Surrogate-model predictions for materials that may not exist (not first-principles results).

According to ML-r2SCAN meta-GGA, the (001) orthorhombic Ca6Mg3Al4Mo3O24 surface [Amm2, orthorhombic] (from the bulk band edges) has a VBM depth below vacuum of 6.18 eV.